SbSi on amorphous SiO2
functional: ML-r²SCAN
remark: a learned potential made the glass
unrelaxed work of separation: 0.25 J/m²

Ni<sub>3</sub>Be/a-SiO<sub>2</sub> interface
functional: ML-r²SCAN
remark: a learned potential made the glass
unrelaxed work of separation: 1.03 J/m²